About these data: all values are estimated by a machine-learned model of the named method and are neither calculated nor measured. Some random noise has been added.

The solute segregation energy (energy with the dopant at its preferred interface site less that with it in the semiconductor) for amorphous Ta0.9Nb0.1O2.5 on Si(001) with the S_Si substitutional defect at the interface (remark: an idealized interface; a learned potential made the glass), according to ML-predicted r2SCAN, is about -2.40 eV.
For the interface segregation energy (lowest-energy interface site minus semiconductor bulk site) of Se substituting for Si at the interface between Ca (fcc) and Si(110) (remark: an idealized interface), ML-predicted r2SCAN yields -2.18 eV.
For the bulk-to-interface transfer energy (dopant energy at the best interface site minus that in the semiconductor) of interstitial Pd at an interface site in the HfSi/SiGe(110) stack (remark: an idealized interface), ML-predicted r2SCAN yields about -2.0 eV.
Using ML-predicted r2SCAN, we find that the dopant segregation energy (best interface site relative to the semiconductor interior, negative if the interface is preferred) for the Sb_Si substitutional defect at the interface of TiNi2Ga (relaxed from COD 1522461) on Si(111) (remark: an idealized interface) is -0.02 eV.
The ML-predicted r2SCAN segregation energy per dopant atom for an interface between Nb3Ga2 and Si(110) containing interstitial vanadium (remark: an idealized interface) is -2.5 eV.
Turning to B on the Si sublattice at the plane of contact between Pd and Si(111) (remark: an idealized interface), the ML-predicted r2SCAN energy of segregation (dopant at the optimal interface site minus dopant in the semiconductor) amounts to -0.3 eV.
Next is one Pt atom in an interstitial position at the W5Si3/Si(111) interface (remark: an idealized interface), where ML-predicted r2SCAN puts the segregation energy per dopant atom at -2.5 eV.
